Compound  Case  Theory  Solution energy referenced to the solute's elemental chemical potential [eV]
fcc elemental gallium  As at infinite dilution  ML-r²SCAN  0.55